{"compound": "tetragonal YB4(100)/perovskite GdScO3(110) interface", "method": "ML-r²SCAN+rVV10 with HSE06 band edges", "remark": "this method failed a lab check; 4f levels left out", "electron barrier height [eV]": 2.47}
{"compound": "tetragonal TiAl(110)/trigonal Ge2Sb2Te5(0001) interface", "method": "ML-r²SCAN+rVV10 with HSE06 band edges", "remark": "this method failed a lab check", "electron barrier height [eV]": -0.03}
{"compound": "tetragonal V5Si3(110)/rhombohedral ZnPtF6(01-12) interface", "method": "ML-r²SCAN+rVV10 with HSE06 band edges", "remark": "this method failed a lab check", "electron barrier height [eV]": 1.11}
{"compound": "cubic YH2(111)/rhombohedral NaHF2(01-12) interface", "method": "ML-r²SCAN+rVV10 with HSE06 band edges", "remark": "this method failed a lab check", "electron barrier height [eV]": 1.36}